Within ML-r2SCAN, Be1 Ge2 Hg1 P4 (space group I-4) is found to have a largest thin-film piezoelectric coefficient e31,f of 0.150 C/m2.
La5 P1 Si3 (space group P6_3/mcm) was studied in ML-r2SCAN, where its ε2 at 633 nm equals 15.6.